Machine-learning estimates, not calculations

monoclinic hafnia (P21/c), complex formed by Nb on the Hf site and a vanadium interstitial defect by ML-HSE06 (remark: shallow levels aren't counted) => transition level above valence band (+4/+3) 2.31 eV
3C-silicon carbide (F-43m), Be–Ge complex (Be_Si–Ge_C) by estimated HSE06 (remark: shallow levels aren't counted) => transition level above valence band (+1/0) 0.42 eV